Formula  Symmetry  System  Method  Remark  Result
Bi$_5$CuS$_8$  No. 5  -  ML-r2SCAN meta-GGA  -  r2SCAN high-frequency relative permittivity 14
Fm-3m Rh(100) on F-43m BAs(110)  -  -  ML-r2SCAN+rVV10 with HSE06 band edges  this method failed a lab check  Φ$_{Bn}$ 1.3 eV
44.9La$_2$O$_3$·55.1ZrO$_2$ glass  -  -  ML-r2SCAN meta-GGA  a learned potential made the glass  static dielectric constant ε$_0$ 25
CsU3O9  P6/mmm  (21-30) surface  ML-r2SCAN meta-GGA  -  surface energy per unit area 0.7 J/m2
Ga$_2$IrLaRh  No. 139  -  ML-r2SCAN meta-GGA  -  intraband plasma frequency 4.4 eV
La$_{0.6}$Ca$_{0.4}$O$_{1.3}$/GaSb stack  -  -  ML-r2SCAN with hybrid band edges  a learned potential made the glass; this method failed a lab check  ΔE$_c$ (La$_{0.6}$Ca$_{0.4}$O$_{1.3}$ minus GaSb) 2.1 eV
In4LiNa3O4Se4  P21  -  ML-r2SCAN+rVV10  -  estimated band gap 1.7 eV
Ba3Sc2NpO9  P-3m1  -  ML-r2SCAN meta-GGA  -  average electron effective mass 24 m₀
cubic La$_2$Hf$_2$O$_7$(110)/rhombohedral KSmS$_2$(10-14) interface  -  -  ML-r2SCAN+rVV10  this method failed a lab check  work of separation W$_{sep}$ 0.7 J/m2
Al$_5$PdZn$_2$Zr$_{12}$  No. 83  -  ML-r2SCAN meta-GGA  -  estimated band gap 0.0 eV
Ba  P63/mmc  dilute Sn solute  ML-r2SCAN meta-GGA  -  solution energy referenced to the solute's elemental chemical potential -1.4 eV
Ag$_6$Co$_3$Fe$_{23}$Ni$_2$O$_{44}$  No. 166  (11-23) face  ML-r2SCAN+U  -  surface energy per unit area 1.3 J/m2
BiSn  No. 166  -  ML-r2SCAN+rVV10  -  compression modulus 39 GPa
Ge$_{23}$Te$_{47}$S$_{30}$ glass  -  -  ML-r2SCAN+rVV10  a learned potential made the glass  Young's modulus 18 GPa
AuAsS  Pca21  N on S's site  ML-r2SCAN+rVV10 with HSE06 band edges  further charges may be stable  trap level E$_t$ − E$_v$ (−/0) 0.3 eV
Cr$_2$Ni$_2$Se$_5$  No. 15  (010) face  ML-r2SCAN+rVV10  -  surface energy per unit area 0.9 J/m2